A fitted model's guesses for materials that may not exist.

formula, functional, remark, electron barrier [eV]
TaRu on In2AsP(110), ML-r²SCAN with HSE06 band edges, this method failed a lab check, -0.08
TiPdGe on SiGe(001), ML-r²SCAN with HSE06 band edges, this method failed a lab check, 0.62
NbAu2–4H-SiC(000-1) interface, ML-r²SCAN with HSE06 band edges, this method failed a lab check, 1.54
ScPt–Ga2AsP(110) interface, ML-r²SCAN with HSE06 band edges, this method failed a lab check, 0.91
Sc3CoC4 on GaN(0001), ML-r²SCAN with HSE06 band edges, this method failed a lab check, 0.71
LaTe on ZnTe(001), ML-r²SCAN with HSE06 band edges, this method failed a lab check, 0.96
divanadium carbide–zinc oxide (000-1) interface, ML-r²SCAN with HSE06 band edges, this method failed a lab check, 0.06
dihafnium silicide–germanium(110) interface, ML-r²SCAN with HSE06 band edges, this method failed a lab check, 0.49
YPt3–SiGe(110) interface, ML-r²SCAN with HSE06 band edges, this method failed a lab check, 0.78
Zr2Ni–germanium(110) interface, ML-r²SCAN with HSE06 band edges, this method failed a lab check, 0.55
zirconium carbide–AlGaN2(000-1) interface, ML-r²SCAN with HSE06 band edges, this method failed a lab check, 1.11
lanthanum tristannide–H-terminated diamond(100) interface, ML-r²SCAN with HSE06 band edges, this method failed a lab check, 4.30
dizirconium silicide–diamond(110) interface, ML-r²SCAN with HSE06 band edges, this method failed a lab check, 4.29
Mo8P5–silicon(111) interface, ML-r²SCAN with HSE06 band edges, this method failed a lab check, 0.51
Ta3Au on AlGaN2(0001), ML-r²SCAN with HSE06 band edges, this method failed a lab check, 0.90
Sn4As3–Ga2AsP(110) interface, ML-r²SCAN with HSE06 band edges, this method failed a lab check, 1.14
Zr5Te4–zinc sulfide (001) interface, ML-r²SCAN with HSE06 band edges, this method failed a lab check, 0.99
NbNi3 on AlGaN2(0001), ML-r²SCAN with HSE06 band edges, this method failed a lab check, 1.82
Ti2Ga–InAlAs2(110) interface, ML-r²SCAN with HSE06 band edges, this method failed a lab check, 0.35
"ScNi2Ga–silicon(111) interface, with C segregated at the interface", ML-r²SCAN with HSE06 band edges, this method failed a lab check, 0.32
YPd3–cadmium telluride (001) interface, ML-r²SCAN with HSE06 band edges, this method failed a lab check, 0.21
ScIr2–β-Ga2O3(100) interface, ML-r²SCAN with HSE06 band edges, this method failed a lab check, 0.25
dinickel boride–zinc selenide (110) interface, ML-r²SCAN with HSE06 band edges, this method failed a lab check, 0.87
niobium monoxide–aluminum nitride (10-10) interface, ML-r²SCAN with HSE06 band edges, this method failed a lab check, 2.59